formula  symmetry  system  theory  result
F₇NiY  P2₁/c  -  ML-r²SCAN+U  m_h* 11.9 m_e
BiO₃Tl  R3̄  (0001) slab, from the bulk band edges  ML-HSE  VBM depth below vacuum 5.57 eV
Ac₂MgS₆Ti  P2₁/c  temperature: 300  ML-r²SCAN+rVV10  Tr(κ_L)/3 of the isotopically pure material at 300 K (BTE, r2SCAN functional) 1.67 W/mK
a-Si₀.₈₅Sc₀.₀₉Y₀.₀₆O₁.₉₃  -  -  an ML model of a learned potential  ρ 2.43 g cm⁻³
AlAsO₄ (aluminum arsenate)  P3₁21  -  ML-r²SCAN  low-frequency dielectric constant 4.96
AsAuBaZn₂  I4mm  (103) slab  ML-r²SCAN  r²SCAN adsorption energy of H -0.03 eV
AsGe₅La₈  I4̄  -  ML-PBEsol+SOC  ρ(300 K) 269 μΩ cm
HO₅VZr  P2₁/c  (001) slab  ML-r²SCAN+U+rVV10  surface energy 0.76 J/m²